Surrogate-model predictions

## InGaZnO4 (P2/m), interstitial vanadium diffusion, ordered crystalline, q = +3
surrogate HSE06 results
migration barrier: 1.12 eV

## β-Si3N4, O-on-N substitution as a nearest neighbour of the Sc-on-Si substitution
estimated HSE06 results
binding energy (positive if they attract) (O_N(+1) + Sc_Si(-1) → O_N–Sc_Si(0)): 1.61 eV

## SiC (F-43m), S hopping via vacancies, 3C, on C's site, paired with a vacancy of C, charge 0
ML-estimated r2SCAN results
hopping barrier for long-range diffusion: 4.25 eV

## diamond cubic Si, Ag at a Si site paired with B on the Si site
ML-estimated HSE06 results
remark: shallow levels aren't counted
transition level above valence band (+1/0): 0.08 eV

## hafnon, HfSiO4, nearest-neighbor pair of a F_O substitution and Br replacing an O atom
ML-HSE06 results
remark: shallow levels aren't counted
transition level for +3/+2 relative to the VBM: 0 eV

## β-Ga2O3, rhenium on the gallium site next to a silicon atom occupying a gallium site
ML-HSE06 results
binding energy (positive if they attract) (Re_Ga(+2) + Si_Ga(+1) → Re_Ga–Si_Ga(+3)): -0.6 eV

## hexagonal GaN, complex of the Sc-on-Ga substitution and the N_i defect at nearest-neighbour separation
ML-HSE06 results
neutral binding energy: 0.52 eV

## In0.5Ga0.5As, with In and Ga in alternate (001) planes (the real alloy is mostly random), nearest-neighbor pair of interstitial F and an Ag_Ga substitution
ML-estimated HSE06 results
energy gain upon Ag_Ga(-1) + F_i(+1) → Ag_Ga–F_i(0): 0.48 eV

## BAs (F-43m), Cr interstitial with charge +3, zinc-blende
surrogate HSE06 results
activation energy for migration: 2.16 eV

## rutile GeO2, Cd_Ge substitutional defect and Ag on the Ge sublattice on neighbouring sites
estimated HSE06 results
remark: shallow levels aren't counted
+1/0 level, VBM-referenced: 0.37 eV

## zinc-blende GaP, Be substituting for Ga next to interstitial C
surrogate HSE06 results
remark: shallow levels aren't counted
+1/0 level, VBM-referenced: 0.65 eV

## cubic BN, +2 state of the interstitial Cr atom
ML-predicted r2SCAN results
long-range migration barrier: 2.54 eV

## monoclinic ZrO2, B on Zr's site next to interstitial O
surrogate HSE06 results
binding energy (positive if they attract) (Fermi level at the conduction band's bottom): 0.23 eV

## zinc-blende AlAs, S on As's site next to Se on As's site
ML-estimated HSE06 results
remark: shallow levels aren't counted
thermodynamic +2/0 level above the valence band: 1.89 eV

## anatase TiO2 (I41/amd), C interstitial adjacent to H at an interstitial site
ML-estimated HSE06 results
binding energy (positive if they attract) (C_i(0) + H_i(+1) → C_i–H_i(+1)): 0.55 eV

## LiTaO3 (R3c), Sn interstitial, q = 0, rhombohedral
surrogate r2SCAN results
rate-limiting migration barrier: 0.88 eV